Surrogate-model predictions for known or invented materials

Crystal; Space group; Theory; Result
tetragonal K3Rb3Bi2; P4/nmm; ML-r2SCAN+rVV10, quasi-harmonic to first order; r²SCAN orientation-averaged coefficient of linear thermal expansion at 300 K 36.3 ppm/K
triclinic Na2Al4In2Ag4Se9O3; P-1; ML-DFT-r2SCAN; mean linear CTE at 300 K 11.4 ppm/K
Li6CuB4O10; P1; ML-r2SCAN, quasi-harmonic to first order; r²SCAN orientation-averaged coefficient of linear thermal expansion at 300 K 13.2 ppm/K
triclinic Hf14ZrNbO32; P1; ML-r2SCAN, quasi-harmonic to first order; r²SCAN orientation-averaged coefficient of linear thermal expansion at 300 K 6.7 ppm/K
tetragonal YMgAlGe2; P4/mmm; ML-r2SCAN, quasi-harmonic to first order; r²SCAN orientation-averaged coefficient of linear thermal expansion at 300 K 16.0 ppm/K
monoclinic Cu4GeSeO9; P2/c; ML-r2SCAN, quasi-harmonic to first order; r²SCAN orientation-averaged coefficient of linear thermal expansion at 300 K 8.5 ppm/K
rhombohedral ZrTa2In2Si7; R-3; ML-r2SCAN, quasi-harmonic to first order; r²SCAN orientation-averaged coefficient of linear thermal expansion at 300 K 9.5 ppm/K
Fe5Zn3Si2; Cmcm; ML-r2SCAN, quasi-harmonic to first order; r²SCAN orientation-averaged coefficient of linear thermal expansion at 300 K 13.7 ppm/K
FrRbAl7VW12O52; P1; ML-DFT-r2SCAN; mean linear CTE at 300 K 9.4 ppm/K
rhombohedral GdO2Ba; R-3m; ML-r2SCAN, quasi-harmonic to first order; r²SCAN orientation-averaged coefficient of linear thermal expansion at 300 K 11.9 ppm/K
Sc3Al3PdPt; P21/m; ML-r2SCAN, quasi-harmonic to first order; r²SCAN orientation-averaged coefficient of linear thermal expansion at 300 K 11.1 ppm/K
cubic Ti7NbC8; Fm-3m; ML-DFT-r2SCAN; mean linear CTE at 300 K 6.0 ppm/K
monoclinic Zn5Ga4Ag18Rh4; P2/c; ML-r2SCAN, quasi-harmonic to first order; r²SCAN orientation-averaged coefficient of linear thermal expansion at 300 K 17.8 ppm/K
orthorhombic La3SiO; Pnma; ML-DFT-r2SCAN; mean linear CTE at 300 K 10.4 ppm/K
Sc4MnOTe6; C2; ML-DFT-r2SCAN; mean linear CTE at 300 K 14.4 ppm/K
orthorhombic Zr2Fe2Ga; Immm; ML-r2SCAN, quasi-harmonic to first order; r²SCAN orientation-averaged coefficient of linear thermal expansion at 300 K 9.4 ppm/K
cubic Rb3Li3Fe2F12; Ia-3d; ML-r2SCAN, quasi-harmonic to first order; r²SCAN orientation-averaged coefficient of linear thermal expansion at 300 K 29.5 ppm/K
rhombohedral Rb2Zn2ThSeS4; R-3m; ML-r2SCAN+rVV10; mean linear CTE at 300 K 15.6 ppm/K
monoclinic Fe7Ir3; C2/m; ML-r2SCAN, quasi-harmonic to first order; r²SCAN orientation-averaged coefficient of linear thermal expansion at 300 K 8.8 ppm/K
monoclinic ScSbS4; P2_1/c; ML-r2SCAN, quasi-harmonic to first order; r²SCAN orientation-averaged coefficient of linear thermal expansion at 300 K 12.7 ppm/K
monoclinic GaSbO4; P2_1/c; ML-r2SCAN, quasi-harmonic to first order; r²SCAN orientation-averaged coefficient of linear thermal expansion at 300 K 5.2 ppm/K
ScRhSi; Pnma; ML-DFT-r2SCAN; mean linear CTE at 300 K 8.8 ppm/K
orthorhombic CeIr; Cmcm; ML-r2SCAN, quasi-harmonic to first order; r²SCAN orientation-averaged coefficient of linear thermal expansion at 300 K 9.1 ppm/K
cubic MgLa3; Pm-3m; ML-r2SCAN, quasi-harmonic to first order; r²SCAN orientation-averaged coefficient of linear thermal expansion at 300 K 13.7 ppm/K